Surrogate-model predictions

ML-estimated r²SCAN+rVV10 run on LaCuO2(01-12) [R-3m]/SrTiO3(100) [Pm-3m] finished: W_sep = 1.62 J m-2
ML-estimated r²SCAN+rVV10 run on TiAl3(101) [I4/mmm]/Pt3Si(110) [C2/m] finished: W_sep = 4.1 J m-2
ML-estimated r²SCAN+rVV10 run on Cmcm YGe3(010) on Fm-3m LiF(100) (remark: this method failed a lab check: work of separation) finished: W_sep = 0.79 J m-2
ML-estimated r²SCAN+rVV10 run on WSe2(0001) [P6_3/mmc]/InP(111)A [F-43m] finished: W_sep = 0.34 J m-2